Surrogate-model predictions

tetragonal MoSi₂(101) with a tetragonal Nb₃Si₂(110) overlayer
functional: estimated r2SCAN+rVV10
work of separation: 4.1 J/m²

palmierite-type Ba₃P₂O₈(0001) with a hexagonal Zn(0001) overlayer
functional: estimated r2SCAN+rVV10
remark: this method failed a lab check: work of separation
work of separation: 0.3 J/m²